Approximate values: calculated results with some random noise added.

The table lists the approximate r2SCAN partition energy (inside In0.5Ga0.5P less inside GaAs) for Al_Ga or Al_In at the In<sub>0.5</sub>Ga<sub>0.5</sub>P/GaAs(001) interface (1.56×10¹⁴ per cm²) as -0.2 eV.
With the approximate HSE06 functional, the partition energy (inside Ge less inside Si) for Ge on (111) Si with C substitution for either Ge or Si at the interface (1.95×10¹⁴ per cm²) works out to 0.1 eV.
We report the approximate HSE06 partition energy (inside Si0.5Ge0.5 less inside Si) for an interstitial H atom at the Si<sub>0.5</sub>Ge<sub>0.5</sub>-on-Si(110) interface (1.19×10¹⁴ per cm²) (remark: the alloy is an ordered stand-in) as about 0.01 eV.
Within approximate r2SCAN, the partition energy (inside Si0.5Ge0.5 less inside Si) for an interfacial N_Ge or N_Si defect in the Si<sub>0.5</sub>Ge<sub>0.5</sub>/Si(001) heterostructure (1.69×10¹⁴ per cm²) (remark: another sort of site lies lower; the alloy is an ordered stand-in) comes to about 0.15 eV.
With exchange and correlation described by approximate HSE06, the partition energy (inside In0.5Al0.5As less inside In0.5Ga0.5As) for substitutional Sb on the As site at the In<sub>0.5</sub>Al<sub>0.5</sub>As/In<sub>0.5</sub>Ga<sub>0.5</sub>As(001) interface (1.44×10¹⁴ per cm²) is about 0.02 eV.
The partition energy (inside Si0.5Ge0.5 less inside Si) that approximate r2SCAN assigns to an interstitial O atom at the Si<sub>0.5</sub>Ge<sub>0.5</sub>-on-Si(111) interface (1.95×10¹⁴ per cm²) (remark: the alloy is an ordered stand-in) is about -0.3 eV.
